Estimates for ideal, clean interfaces

At the estimated r2SCAN+rVV10 level, P6/mmm CoSn(20-21) on Pm-3n Mo3Ge(100) shows a work of separation of 3.51 J/m².